Every entry in this file is a machine-learned estimate of what the listed functional would return, not a calculated or measured result. Some random noise has been added.

For vanadium on the Ge sublattice in the first coordination shell of an interstitial Nb atom in Ge (Fd-3m) (remark: all defects neutral), the pairwise binding energy at the estimated HSE06 level of theory is 2.1 eV.
When an interstitial Ti atom as a nearest neighbour of Hf at an interstitial site in Si (Fd-3m) is treated with estimated HSE06, the neutral complex binding energy is 0.9 eV.
Estimated r2SCAN puts the bulk-to-interface segregation energy for a substitutional Sb atom located at the Si(001)/CaAl2 boundary (remark: an idealized interface) at -1.4 eV.
For the impurity-modified work of separation for a film of Rh(001) on anti-rutile-type Ti2N(111) with 4.7e14 atoms/cm² of O at the interface (remark: not checked against measurements), the estimated r2SCAN value is 2.0 J/m2.
According to estimated r2SCAN, the segregation energy for Zr5Ge3 on Si(110) with the Pt interstitial at the interface (remark: an idealized interface) equals -2.7 eV.
For substitutional Fe and an extra Ru atom between lattice sites on neighbouring sites in Ge (Fd-3m) (remark: all defects neutral), we find the estimated HSE06 defect-pair binding energy to be 1.6 eV.
For the NiAl(110)/FeB-type TiB(101) junction incorporating H at a dose of 5.8e14 cm^-2 (remark: not checked against measurements), the work of separation (relaxed, with the impurity staying on whichever surface gives the lower energy) at the estimated r2SCAN level of theory is 1.3 J/m².
Method: estimated HSE06; property: trapping energy (energy released when the neutral cluster binds one more neutral interstitial); structure: one Ti atom in an interstitial position held at the dopant-decorated vacancy S3V in Ge; value: about 2.09 eV.
Going by estimated HSE06, the neutral-state binding energy for a single P atom replacing C immediately neighbouring P on the C sublattice in C (Fd-3m) should be 0.97 eV.
Checked the estimated HSE06 defect-defect binding energy for Pt at an interstitial site next to the C interstitial in α-Al2O3 (remark: all defects neutral) and got about 5.61 eV.
For one In atom in place of a host Ge atom as a nearest neighbour of substitutional Ru on the Ge site in rutile GeO2, estimated HSE06 gives the pair dissociation energy (energy needed to split the neutral pair into isolated neutral defects) as 0.35 eV.
Q: What is the estimated r2SCAN bulk-to-interface segregation energy for the amorphous Hf0.7Al0.3O1.59N0.18/SiGe(001) heterointerface hosting substitutional In (remark: an idealized interface; a learned potential made the glass)? A: 0.0 eV.
For substitutional Te on the Ge site at an interface site in the NiSi/Ge(110) stack (remark: an idealized interface), the dopant segregation energy at the estimated r2SCAN level of theory is -2.1 eV.
Estimated r2SCAN predicts the film-substrate work of separation (including relaxation, with the impurity remaining on the surface where it is more stable) for Sn(100) on MoSi-ended Mo3Si(001) (A15 structure) with a sheet density of 9.5e14 N atoms per cm² where the two meet (remark: not checked against measurements) to be 0.9 J/m².
The estimated HSE06 value of the pair binding energy (neutral charge states, negative if unbound) for N on the O sublattice and interstitial Mn in adjacent positions in the MgO lattice is 5.0 eV.
Estimated binding energy (neutral pair relative to its separate neutral parts, positive if bound) for the nearest-neighbour configuration of the Pd-on-Si substitution and the Hf interstitial in Si (Fd-3m) (estimated HSE06): 2.0 eV.
Note that the estimated r2SCAN segregation energy per dopant atom for substitutional Zn on the Si site at the interface between Re (hcp) and SiGe(001) (remark: an idealized interface) is about -1.16 eV.
